According to ML-r2SCAN+rVV10, trigonal Ca2RuC18H18Br6 (P-3) (remark: without LO-TO splitting) has a maximum zone-center phonon frequency (no LO-TO splitting) of 2844 cm-1.